Estimates for ideal, clean interfaces

orthorhombic ScGe2 (021) on top of trigonal Ge2Sb2Te5 (0001) / ML-estimated r²SCAN+rVV10 (remark: this method failed a lab check: work of separation) / work of separation 0.5 J/m²
cubic Cu (110) on top of rhombohedral HgIn (10-14) / ML-estimated r²SCAN+rVV10 / work of separation 2.18 J/m²
Rh(111) on SrO(110) (rock salt structure) / ML-estimated r²SCAN+rVV10 (remark: this method failed a lab check: a work of adhesion's change between two substrates) / work of separation 1.55 J/m²
cubic TmIn3 (110) on top of cubic Na2Te (110) / ML-estimated r²SCAN+rVV10 (remark: this method failed a lab check: work of separation) / work of separation 0.71 J/m²
hexagonal Co (0001) on top of orthorhombic NiB (010) / ML-estimated r²SCAN+rVV10 / work of separation 3.7 J/m²
hexagonal Hf5Ge3 (0001) on top of trigonal Ti2O (0001) / ML-estimated r²SCAN+rVV10 / work of separation 3.93 J/m²
interface between AgMg (110) and rock salt-type LiCl (001) / ML-estimated r²SCAN+rVV10 (remark: this method failed a lab check: a work of adhesion's change between two substrates) / work of separation 0.29 J/m²
cubic YH2 (111) on top of tetragonal CuAlS2 (101) / ML-estimated r²SCAN+rVV10 (remark: this method failed a lab check: work of separation) / work of separation 1.19 J/m²
interface between CuAu (101) and MoSi-terminated A15-type Mo3Si (001) / ML-estimated r²SCAN+rVV10 (remark: this method has passed no lab check, and failed one on pairs that react) / work of separation 3.17 J/m²
trigonal HfSe2 (0001) on top of rhombohedral AlF3 (10-11) / ML-estimated r²SCAN+rVV10 / work of separation 0.15 J/m²
F-43m GaSb(111)A on Fm-3m GeTe(111) / ML-estimated r²SCAN+rVV10 / work of separation 0.75 J/m²
hexagonal NbN (10-10) on top of trigonal MgI2 (0001) / ML-estimated r²SCAN+rVV10 (remark: this method failed a lab check: work of separation) / work of separation 0.27 J/m²
hexagonal Ti2InN (10-10) on top of tetragonal HfH2 (112) / ML-estimated r²SCAN+rVV10 / work of separation 1.23 J/m²
tetragonal FePt (101) on top of trigonal Pr2O2S (0001) / ML-estimated r²SCAN+rVV10 (remark: this method failed a lab check: work of separation) / work of separation 1.33 J/m²
trigonal Er2O2Se (0001) on top of cubic CeO2 (111) / ML-estimated r²SCAN+rVV10 / work of separation 2.24 J/m²
I41md NbAs(001) on Fm-3m KI(100) / ML-estimated r²SCAN+rVV10 (remark: this method failed a lab check: work of separation) / work of separation 0.7 J/m²
cubic Ta (110) on top of tetragonal SrGa4 (112) / ML-estimated r²SCAN+rVV10 / work of separation 2.83 J/m²
Ca(001) on TiSi2(111) (C49 structure) / ML-estimated r²SCAN+rVV10 (remark: this method has passed no lab check, and failed one on pairs that react) / work of separation 2.01 J/m²
hexagonal CdSe (0001)A on top of trigonal MgI2 (0001) / ML-estimated r²SCAN+rVV10 / work of separation 0.17 J/m²
tetragonal Ta2B (101) on top of tetragonal CuInSe2 (101) / ML-estimated r²SCAN+rVV10 (remark: this method failed a lab check: work of separation) / work of separation 2.67 J/m²
Pm-3m ScPt(110) on R-3c Ni3C(11-23) / ML-estimated r²SCAN+rVV10 / work of separation 3.43 J/m²
tetragonal SrMoO4 (001) on top of rhombohedral CuRhO2 (01-12) / ML-estimated r²SCAN+rVV10 / work of separation 0.86 J/m²
P4/mcc TaTe4(100) on P-421m BaS3(100) / ML-estimated r²SCAN+rVV10 (remark: this method failed a lab check: work of separation) / work of separation 0.33 J/m²
cubic YPt2 (100) on top of cubic NbRh3 (110) / ML-estimated r²SCAN+rVV10 / work of separation 3.84 J/m²
P63/m Nb3Se4(11-20) on Fm-3m PbS(111) / ML-estimated r²SCAN+rVV10 (remark: this method failed a lab check: work of separation) / work of separation 0.41 J/m²
tetragonal TiGa3 (112) on top of hexagonal GaN (10-10) / ML-estimated r²SCAN+rVV10 (remark: this method failed a lab check: work of separation) / work of separation 2.26 J/m²
tetragonal Pd4S (001) on top of tetragonal In (101) / ML-estimated r²SCAN+rVV10 / work of separation 3.12 J/m²
tetragonal CaGeN2 (110) on top of hexagonal MgTe (10-10) / ML-estimated r²SCAN+rVV10 / work of separation 0.68 J/m²
cubic YbHg (110) on top of orthorhombic Cu3Ge (001) / ML-estimated r²SCAN+rVV10 / work of separation 2.29 J/m²
Fm-3m InTe(110) on Cc Cu2GeS3(010) / ML-estimated r²SCAN+rVV10 (remark: this method failed a lab check: work of separation) / work of separation 0.67 J/m²
interface between Be (0001) and α-MoB-type WB (112) / ML-estimated r²SCAN+rVV10 (remark: this method has passed no lab check, and failed one on pairs that react) / work of separation 3.51 J/m²
hexagonal Hf (10-11) on top of hexagonal CoSn (10-10) / ML-estimated r²SCAN+rVV10 / work of separation 3.56 J/m²